Neural-network predictions for known or invented materials.

At the ML-G0W0 with spin-orbit coupling level, monoclinic SrAlTaO₄F₂ (Pc, monoclinic) shows a predicted band gap of 6.9 eV.

According to ML-DD-r²SCANH with spin-orbit coupling, hexagonal CsBeP (P6₃/mmc, hexagonal) has a predicted band gap of 1.9 eV.

At the ML-GW (G₀W₀@HSE06) level, Cs3S2F (R-3c) shows a predicted band gap of 4.6 eV.

At the ML-HSE06 level, tetragonal Ca₃CuNi₂F₁₂ (I4/mcm, tetragonal) shows a predicted band gap of 4.5 eV.

According to ML-HSE06, cubic Ba₂GdUO₆ (Fm3̄m, cubic) has a predicted band gap of 3.9 eV.

At the ML-HSE06 level, tetragonal Li₂SiAlAs₂ (I4̄2d, tetragonal) shows a predicted band gap of 0.0 eV.

At the ML-HSE06 level, BaAu2S4 (P21/m) shows a predicted band gap of 1.8 eV.

At the ML-HSE06 level, orthorhombic TlPdZrNbO₆ (Pmn2₁, orthorhombic) shows a predicted band gap of 2.1 eV.

According to ML-HSE06, rhombohedral Sr₆MgSn(GaO₃)₆ (R3̄, rhombohedral) has a predicted band gap of 4.7 eV.

At the ML-HSE06 level, orthorhombic Ba₂PtH₄ (Pmmn, orthorhombic) shows a predicted band gap of 1.8 eV.

According to ML-HSE06, monoclinic Ag₂Co₂IF₇ (P2₁/m, monoclinic) has a predicted band gap of 1.1 eV.

According to ML-HSE06, triclinic Tl₂SrTiS₄ (P1̄, triclinic) has a predicted band gap of 2.6 eV.

At the ML-HSE06 level, triclinic Ba₄ZrVMo₂O₁₂ (P1, triclinic) shows a predicted band gap of 1.1 eV.

At the ML-HSE06 level, monoclinic Hf₄Br₇F₉ (Pm, monoclinic) shows a predicted band gap of 4.3 eV.

According to ML-DD-r²SCANH with spin-orbit coupling, Ba2CaCrO6 (C2/m) has a predicted band gap of 2.1 eV.

According to ML-HSE06, tetragonal VNbGe₂ (I4₁/amd, tetragonal) has a predicted band gap of 0.0 eV.

According to ML-HSE06, triclinic Cr₁₂H₈O₃S (P1̄, triclinic) has a predicted band gap of 1.0 eV.

At the ML-HSE06 level, monoclinic Hf₃NiPd₃Sb₄ (Pm, monoclinic) shows a predicted band gap of 0.0 eV.

At the ML-HSE06 level, monoclinic CaGaO(AsO₄) (C2/c, monoclinic) shows a predicted band gap of 4.5 eV.

According to ML-HSE06, tetragonal Ba₃Sc₂O₅Cl₂ (I4/mmm, tetragonal) has a predicted band gap of 5.4 eV.

At the ML-HSE06 level, trigonal LiHgUCl₆ (P312, trigonal) shows a predicted band gap of 2.0 eV.

At the ML-DD-r²SCANH with spin-orbit coupling level, monoclinic Ca₂CdSe₃ (C2/c, monoclinic) shows a predicted band gap of 2.9 eV.

According to ML-HSE06, MgZnAs2 (P21/c) has a predicted band gap of 1.0 eV.

According to ML-HSE06, orthorhombic PbLaO(BO₃) (Pnma, orthorhombic) has a predicted band gap of 4.5 eV.

At the ML-HSE06 level, monoclinic SiAsH₉CNO₄ (C2/c, monoclinic) shows a predicted band gap of 6.2 eV.

According to ML-HSE06, monoclinic CuMg₂InSe₄ (Cm, monoclinic) has a predicted band gap of 1.0 eV.

According to ML-HSE06+D3, orthorhombic Cs₂LiAuTe₂ (Pccm, orthorhombic) has a predicted band gap of 2.4 eV.

According to ML-GW (G₀W₀@r²SCAN), triclinic Mn₂Al₄As₄O₁₅ (P1̄, triclinic) has a predicted band gap of 5.2 eV.

According to ML-DD-RSH-CAM with spin-orbit coupling, Y2CuTiS5 (Cmc21) has a predicted band gap of 1.5 eV.

At the ML model of an optimally tuned hybrid with spin-orbit coupling level, rhombohedral Ni₂GaSbO₆ (R3, rhombohedral) shows a predicted band gap of 4.0 eV.

According to ML-HSE06, orthorhombic Cu₂Au₃Zn (Cmmm, orthorhombic) has a predicted band gap of 0.0 eV.

At the ML-HSE06 level, trigonal Eu₈U₃Pa₂O₂₂ (P3m1, trigonal) shows a predicted band gap of 0.1 eV.